Values estimated by a neural network for real and hypothetical materials (not simulated directly)

- La2Fe2SiS8 (#36): ML-r2SCAN vibrational free energy (100 K) 38 meV/atom
- ScCo6Ge4 (#187): ML-r2SCAN vibrational free energy (100 K) 35 meV/atom
- AlAmTeO6 (#163): ML-r2SCAN vibrational free energy (100 K) 73 meV/atom
- Lu3Cu6ScIn2O12 (C2/m): ML-r²SCAN+U vibrational free energy (100 K) 54 meV/atom
- Pd3Sn (#223): ML-r2SCAN vibrational free energy (100 K) 18 meV/atom
- AgNbP2Se6 (C2): ML-r²SCAN+rVV10 vibrational free energy (100 K) 26 meV/atom
- KLi3Zr8As12O48 (R-3c): ML-r2SCAN vibrational free energy (100 K) 72 meV/atom
- Ca6BiFe(BO3)6 (#148): ML-r²SCAN+U vibrational free energy (100 K) 87 meV/atom
- AlB4O6(OH)2Cl (Cc): ML-r²SCAN+U vibrational free energy (100 K) 144 meV/atom
- GdAlO2S (#99): ML-r2SCAN vibrational free energy (100 K) 62 meV/atom
- C11H9N5OS (#2): ML-r2SCAN vibrational free energy (100 K) 196 meV/atom
- NaBH4 (sodium tetrahydroborate) (#14): ML-r2SCAN vibrational free energy (100 K) 185 meV/atom
- CuCd3InS5 (C2): ML-r²SCAN+rVV10 vibrational free energy (100 K) 27 meV/atom
- Mg2CdAs4P2 (#64): ML-r2SCAN vibrational free energy (100 K) 29 meV/atom
- TiPdPt (#166): ML-r2SCAN vibrational free energy (100 K) 22 meV/atom
- SrGa4O7 (Pmn21): ML-r2SCAN vibrational free energy (100 K) 64 meV/atom
- Mg3FeSi2O8 (#26): ML-r²SCAN+U vibrational free energy (100 K) 84 meV/atom
- Cu2ZnGeTe4 (Pmn21): ML-r2SCAN vibrational free energy (100 K) 17 meV/atom
- PrOBr (praseodymium oxybromide) (#129): ML-r²SCAN+rVV10 vibrational free energy (100 K) 36 meV/atom
- Y5Sn3 (P63/mcm): ML-r2SCAN vibrational free energy (100 K) 16 meV/atom
- CaIn2ZrO6 (#146): ML-r2SCAN vibrational free energy (100 K) 59 meV/atom
- ZnGe2Bi4N4O5 (P-3m1): ML-r2SCAN vibrational free energy (100 K) 55 meV/atom
- Ba3Ca3(TeO6)(PO4)2 (#150): ML-r2SCAN vibrational free energy (100 K) 68 meV/atom
- Ba5CaS6 (#12): ML-r²SCAN+rVV10 vibrational free energy (100 K) 21 meV/atom